Estimated by a model fitted to DFT

With surrogate HSE06, we obtain for the Cu_Zn substitutional defect with one Ag atom in place of a host Zn atom as its nearest neighbour in wurtzite ZnO (P63mc) (remark: shallow levels aren't counted) a (+1/0) level measured from the valence band maximum of 0.27 eV.

With ML-predicted HSE06, we obtain for the Cl_O-Y_i complex in cubic Y2O3 (Ia-3) (remark: shallow levels aren't counted) an energy of the +4/+3 transition above the valence band top of 3.97 eV.

Calculations on the Mg_Ga substitutional defect in the first coordination shell of one Na atom in place of a host Ga atom in wurtzite GaN with surrogate HSE06 (remark: shallow levels aren't counted) yield an energy of the 0/-1 transition above the valence band top of 0.7 eV.

With ML-HSE06, we obtain for interstitial Cl next to interstitial N in β-Ga2O3 (remark: shallow levels aren't counted) a (+3/+2) level measured from the valence band maximum of 0.62 eV.

Calculations on the F_As-Na_i complex in ZB GaAs with ML-predicted HSE06 (remark: shallow levels aren't counted) yield a +1/-1 level, VBM-referenced of 0.91 eV.

With surrogate HSE06, we obtain for O on Te's site next to W on Zn's site in zinc-blende ZnTe (remark: shallow levels aren't counted) a transition level above valence band (+2/+1) of 0.51 eV.

Calculations on an interstitial Be atom paired with Y on the Al sublattice at nearest-neighbour distance in θ-Al2O3 (C2/m) with ML-estimated HSE06 (remark: shallow levels aren't counted) yield a +2/0 level, VBM-referenced of 4.84 eV.

Calculations on Mg on Si's site next to interstitial Li in β-Si3N4 with estimated HSE06 (remark: shallow levels aren't counted) yield a location of ε(+1/0) above the valence band edge of 0.06 eV.

Calculations on a complex of one Si atom in place of a host Zr atom and Sr at a site normally held by Hf at nearest-neighbour separation in Hf0.5Zr0.5O2 in hafnia's polar orthorhombic form, with Hf and Zr in alternate (001) planes with ML-HSE06 (remark: shallow levels aren't counted) yield a 0/-2 level relative to the VBM of 1.57 eV.

Calculations on As substituting for Al paired with Ge at a site normally held by Al at nearest-neighbour distance in wurtzite AlN (P63mc) with ML-HSE06 (remark: shallow levels aren't counted) yield a transition level above valence band (-1/-3) of 5.32 eV.

Calculations on a nearest-neighbor pair of the C vacancy and Pd in place of one C atom in 4H-SiC with estimated HSE06 (remark: shallow levels aren't counted) yield a position of the +1/0 level above the VBM of 1.47 eV.

With ML-HSE06, we obtain for Y substituting for Hf and As at a site normally held by O side by side in monoclinic HfO2 (remark: shallow levels aren't counted) a thermodynamic +1/0 level above the valence band of 2.44 eV.